Machine-learning estimates, not calculations

Within ML-predicted HSE06, a nearest-neighbor Li<sub>i</sub>–Va<sub>O</sub> pair in monoclinic hafnium oxide is found to have a binding energy (positive if they attract) (between neutral defects) of 1.35 eV.
Within estimated HSE06, N on O's site next to Zr on Si's site in HfSiO4 in I41/amd is found to have a binding energy (positive if they attract) (N_O(+4) + Zr_Si(0) → N_O–Zr_Si(+4)) of 0.83 eV.
A nearest-neighbor Sr<sub>Ti</sub>–Mg<sub>Ti</sub> pair in rutile titanium dioxide was studied in estimated HSE06, where its binding energy (positive if they attract) (Fermi level at mid-gap) equals -0.21 eV.
Within ML-HSE06, a nearest-neighbor Cu<sub>i</sub>–Va<sub>O</sub> pair in quartz (silica) in #154 is found to have a binding energy (positive if they attract) (v_O(+2) + Cu_i(+2) → v_O–Cu_i(+4)) of -2.41 eV.
C on Al's site next to Sr on Al's site in alpha-Al2O3 in R-3c was studied in ML-predicted HSE06, where its binding energy (positive if they attract) (C_Al(0) + Sr_Al(-1) → C_Al–Sr_Al(-1)) equals 0.89 eV.
Within estimated HSE06, La on Ga's site next to Si on As's site in zinc-blende GaAs in F-43m is found to have a binding energy (positive if they attract) (between neutral defects) of 0.17 eV.
A nearest-neighbor Cu<sub>i</sub>–P<sub>N</sub> pair in wurtzite gallium nitride was studied in ML-HSE06, where its binding energy (positive if they attract) (P_N(0) + Cu_i(-1) → P_N–Cu_i(-1)) equals 0.49 eV.
Al on Cd's site next to Ta on Cd's site in zinc-blende CdTe in F-43m was studied in estimated HSE06, where its binding energy (positive if they attract) (Al_Cd(+1) + Ta_Cd(+1) → Al_Cd–Ta_Cd(+2)) equals -0.21 eV.
Li on Zn's site next to Sb on Zn's site in InGaZnO4 in P2/m (an ordered alloy) was studied in ML-HSE06, where its binding energy (positive if they attract) (Li_Zn(-1) + Sb_Zn(+3) → Li_Zn–Sb_Zn(+2)) equals 1.24 eV.
A nearest-neighbor Te<sub>O</sub>–La<sub>Hf</sub> pair in ordered Hf<sub>0.5</sub>Zr<sub>0.5</sub>O<sub>2</sub> in #7 (long-range-ordered alloy) was studied in surrogate HSE06, where its binding energy (positive if they attract) (La_Hf(+1) + Te_O(+6) → La_Hf–Te_O(+7)) equals 1.5 eV.
A nearest-neighbor Va<sub>N</sub>–Re<sub>B</sub> pair in h-boron nitride was studied in ML-estimated HSE06, where its binding energy (positive if they attract) (Re_B(-1) + v_N(-1) → Re_B–v_N(-2)) equals 4.27 eV.
A nearest-neighbor Na<sub>Si</sub>–K<sub>Zr</sub> pair in zircon (ZrSiO<sub>4</sub>) was studied in ML-predicted HSE06, where its binding energy (positive if they attract) (between neutral defects) equals 2.83 eV.
Within ML-estimated HSE06, Ge on Ga's site next to interstitial Cr in beta-Ga2O3 in C2/m is found to have a binding energy (positive if they attract) (Ge_Ga(+1) + Cr_i(+2) → Ge_Ga–Cr_i(+3)) of -0.78 eV.
Within estimated HSE06, a nearest-neighbor Mn<sub>i</sub>–W<sub>La</sub> pair in A-type lanthanum oxide is found to have a binding energy (positive if they attract) (W_La(-1) + Mn_i(-1) → W_La–Mn_i(-2)) of 1.61 eV.
A nearest-neighbor Ni<sub>i</sub>–Be<sub>Si</sub> pair in 4H-silicon carbide was studied in ML-predicted HSE06, where its binding energy (positive if they attract) (between neutral defects) equals 3.19 eV.
A nearest-neighbor Co<sub>i</sub>–Mg<sub>Sn</sub> pair in alpha-tin monoxide was studied in ML-HSE06, where its binding energy (positive if they attract) (Fermi level at mid-gap) equals 1.28 eV.
Within ML-estimated HSE06, a nearest-neighbor Cu<sub>Zn</sub>–C<sub>O</sub> pair in wurtzite zinc oxide is found to have a binding energy (positive if they attract) (C_O(+3) + Cu_Zn(0) → C_O–Cu_Zn(+3)) of 1.47 eV.
Within surrogate HSE06, C on In's site next to Ta on In's site in bixbyite In2O3 in Ia-3 is found to have a binding energy (positive if they attract) (Fermi level at the conduction band's bottom) of 0.45 eV.
Si on N's site next to a vacancy of N in wurtzite AlN in P63mc was studied in ML-estimated HSE06, where its binding energy (positive if they attract) (Si_N(+1) + v_N(+1) → Si_N–v_N(+2)) equals 0.47 eV.
Within ML-HSE06, a nearest-neighbor Mg<sub>Sn</sub>–Mg<sub>Sn</sub> pair in cassiterite (tin dioxide) is found to have a binding energy (positive if they attract) (Mg_Sn(0) + Mg_Sn(0) → Mg_Sn–Mg_Sn(0)) of 1.73 eV.
Within surrogate HSE06, Cd on Be's site next to interstitial H in wurtzite BeO in P63mc is found to have a binding energy (positive if they attract) (Fermi level at the conduction band's bottom) of -0.33 eV.
Interstitial Co next to interstitial Li in diamond cubic Si in Fd-3m was studied in ML-predicted HSE06, where its binding energy (positive if they attract) (Fermi level at the conduction band's bottom) equals 0.27 eV.
A nearest-neighbor S<sub>O</sub>–F<sub>O</sub> pair in monoclinic zirconia in #14 was studied in ML-HSE06, where its binding energy (positive if they attract) (between neutral defects) equals 0.32 eV.
Within surrogate HSE06, a nearest-neighbor Y<sub>Mo</sub>–Ca<sub>Mo</sub> pair in 2H-molybdenum disulfide in #194 is found to have a binding energy (positive if they attract) (Fermi level at the conduction band's bottom) of -1.2 eV.
Y on Ge's site next to interstitial H in zinc-blende SiGe in F-43m (an ordered alloy) was studied in ML-HSE06, where its binding energy (positive if they attract) (Y_Ge(-1) + H_i(+1) → Y_Ge–H_i(0)) equals 1.03 eV.
Within ML-predicted HSE06, a nearest-neighbor Va<sub>Ti</sub>–Ag<sub>Ti</sub> pair in tetragonal strontium titanate is found to have a binding energy (positive if they attract) (Ag_Ti(0) + v_Ti(0) → Ag_Ti–v_Ti(0)) of 0.74 eV.
Within estimated HSE06, a nearest-neighbor Va<sub>C</sub>–Ge<sub>C</sub> pair in diamond (carbon) is found to have a binding energy (positive if they attract) (Ge_C(0) + v_C(-2) → Ge_C–v_C(-2)) of 8.46 eV.
Within ML-estimated HSE06, a nearest-neighbor Si<sub>Sc</sub>–Hf<sub>Sc</sub> pair in bixbyite scandium oxide is found to have a binding energy (positive if they attract) (Hf_Sc(-1) + Si_Sc(-1) → Hf_Sc–Si_Sc(-2)) of 0.3 eV.
Within estimated HSE06, Na on Ga's site next to interstitial Ga in zinc-blende GaP in F-43m is found to have a binding energy (positive if they attract) (between neutral defects) of 4.22 eV.
A nearest-neighbor Va<sub>Y</sub>–Fe<sub>Y</sub> pair in cubic yttrium oxide was studied in estimated HSE06, where its binding energy (positive if they attract) (Fe_Y(0) + v_Y(-2) → Fe_Y–v_Y(-2)) equals 0.84 eV.
Within ML-estimated HSE06, a nearest-neighbor K<sub>Al</sub>–Ga<sub>Al</sub> pair in cubic aluminum arsenide is found to have a binding energy (positive if they attract) (between neutral defects) of 0.18 eV.
Sc on Zn's site next to Si on S's site in zinc-blende ZnS in F-43m was studied in surrogate HSE06, where its binding energy (positive if they attract) (Sc_Zn(+1) + Si_S(+1) → Sc_Zn–Si_S(+2)) equals 0.09 eV.